Machine-learning estimates, not calculations

Task: estimate the ML-estimated DFT (r2SCAN) result for N migration by the interstitial mechanism in ZnO (P63mc) (wurtzite, charge +3).
Answer: migration barrier 1.34 eV

Q: What does surrogate hybrid DFT (HSE06) give for In on B's site next to Mo on B's site in BN (F-43m)?
A: The E_b (> 0 is attractive) for neutral pair from neutral constituents is 0.31 eV.

Q: What does ML-estimated DFT (r2SCAN) give for La hopping between interstitial positions in calcium fluoride (Fm-3m) (fluorite-type, q=+3)?
A: The migration barrier is 2.92 eV.

Q: What does ML-hybrid DFT (HSE06) give for a complex of an interstitial Cl atom and an interstitial Fe atom (Cl(i)–Fe(i)) in diamond cubic silicon (Fd-3m) (remark: shallow levels aren't counted)?
A: The (+1/0) donor level above the valence band is 0.98 eV.